Surrogate-model predictions

wurtzite AlN (#186), S_N-Naᵢ / ML-predicted HSE06 hybrid DFT (remark: shallow levels aren't counted) / (0/+1) donor level above the valence band 4.81 eV
monoclinic HfO₂, Cu_Hf-Ni_Hf / estimated HSE06 hybrid DFT (remark: shallow levels aren't counted) / (−6/−5) transition level above the valence band 5.57 eV
alpha-Al2O3 (R-3c), Cd on Al's site next to interstitial Cr / ML-estimated HSE06 hybrid DFT (remark: shallow levels aren't counted) / (+2/+3) triple donor level above the valence band 0.12 eV
α-quartz SiO₂, Cuᵢ-Naᵢ / surrogate HSE06 hybrid DFT (remark: shallow levels aren't counted) / (0/+2) transition level above the valence band 4.46 eV